crystal & space group & functional & result \\
\hline
Li$_3$Y$_3$Ge$_4$As$_2$Pt$_3$ & I$\bar{4}$m2 & ML-DFT (r2SCAN) & plasma frequency ω$_p$ 3.28 eV \\
Fe$_2$Zn$_7$Ga$_2$ & C2/m & ML-DFT (r2SCAN) & plasma frequency ω$_p$ 3.46 eV \\
BiPt$_2$Te$_3$ & P3m1 & ML-r2SCAN+rVV10 & plasma frequency ω$_p$ 4.48 eV \\
Hf$_5$Ga$_6$ & P2/m & ML-DFT (r2SCAN) & plasma frequency ω$_p$ 3.16 eV \\
TiCu$_6$Al$_6$ & Immm & ML-r2SCAN+rVV10 & plasma frequency ω$_p$ 4.34 eV \\
HfTi$_5$Al$_3$ & P6$_3$/mcm & ML-r2SCAN, from the Fermi surface & ⟨ω$_p$⟩ 2.47 eV \\
Sc$_3$V$_{13}$C$_{14}$ & R32 & an ML model of the bands' velocities (r2SCAN, with PBEsol's spin-orbit correction) & r2SCAN plasma frequency 2.15 eV \\
Dy$_2$CdSi$_2$ & P4/mbm & ML-DFT (r2SCAN) & plasma frequency ω$_p$ 3.04 eV \\
Ag1 Hf3 N1 & P4/mbm & ML-DFT (r2SCAN) & plasma frequency ω$_p$ 3.22 eV \\
Ba$_{20}$Na$_5$Y$_9$In$_6$ & I4/mmm & ML-DFT (r2SCAN) & r2SCAN plasma frequency 1.15 eV \\
In$_4$Ga$_2$CoNi$_9$ & P6$_3$/mmc & ML-DFT (r2SCAN) & plasma frequency ω$_p$ 3.12 eV \\
Ca$_3$Y$_5$ReGe$_5$B$_7$ & Cmcm & ML-DFT (r2SCAN) & plasma frequency ω$_p$ 2.10 eV \\